Estimated by a model fitted to DFT

diamond-cubic Ge, N_Ge-F_i pair | estimated HSE06 (remark: shallow levels aren't counted) | E_C − ε(0/-2) 0 eV